{"formula": "amorphous Y51B49 oxynitride with 28% N", "xc": "ML-r2SCAN with HSE06's shift", "remark": "a learned potential made the glass; this method failed a lab check", "estimated optical band gap (Tauc) [eV]": 4.43}
{"formula": "melt-quenched amorphous Mg0.72Hf0.28O0.963N0.211", "xc": "ML-r2SCAN with HSE06's shift", "remark": "a learned potential made the glass; this method failed a lab check", "estimated optical band gap (Tauc) [eV]": 4.05}
{"formula": "melt-quenched amorphous 61GeO2-23TiO2-16TeO2 (mol%)", "xc": "ML-r2SCAN with HSE06's shift", "remark": "a learned potential made the glass; this method failed a lab check", "estimated optical band gap (Tauc) [eV]": 4.34}
{"formula": "amorphous C61Pb39 oxide", "xc": "ML-r2SCAN with HSE06's shift", "remark": "a learned potential made the glass; this method failed a lab check", "estimated optical band gap (Tauc) [eV]": 4.21}
{"formula": "melt-quenched amorphous 72.4B2O3-18.1La2O3-9.5GeO2 (mol%)", "xc": "ML-r2SCAN with HSE06's shift", "remark": "a learned potential made the glass; this method failed a lab check", "estimated optical band gap (Tauc) [eV]": 6.59}
{"formula": "melt-quenched amorphous Ge22Te13Se58S7", "xc": "ML-r2SCAN with HSE06's shift", "remark": "a learned potential made the glass; this method failed a lab check", "estimated optical band gap (Tauc) [eV]": 1.49}
{"formula": "melt-quenched amorphous In31Ge10Te48S11", "xc": "ML-r2SCAN with HSE06's shift", "remark": "a learned potential made the glass; this method failed a lab check", "estimated optical band gap (Tauc) [eV]": 0.79}
{"formula": "melt-quenched amorphous 49GeO2-36SiO2-15SrO (mol%)", "xc": "ML-r2SCAN with HSE06's shift", "remark": "a learned potential made the glass; this method failed a lab check", "estimated optical band gap (Tauc) [eV]": 5.07}
{"formula": "melt-quenched amorphous 24.6P2O5-20.3Ga2O3-27.5SiO2-27.5GeO2 (mol%)", "xc": "ML-r2SCAN with HSE06's shift", "remark": "a learned potential made the glass; this method failed a lab check", "estimated optical band gap (Tauc) [eV]": 5.33}
{"formula": "melt-quenched amorphous Si0.86Mg0.14O0.835N0.683", "xc": "ML-r2SCAN with HSE06's shift", "remark": "a learned potential made the glass; this method failed a lab check", "estimated optical band gap (Tauc) [eV]": 5.23}
{"formula": "melt-quenched amorphous S18Te82", "xc": "ML-r2SCAN with HSE06's shift", "remark": "a learned potential made the glass; this method failed a lab check", "estimated optical band gap (Tauc) [eV]": 0.52}
{"formula": "amorphous Ge27Se58Zn15", "xc": "ML-r2SCAN with HSE06's shift", "remark": "a learned potential made the glass; this method failed a lab check", "estimated optical band gap (Tauc) [eV]": 1.50}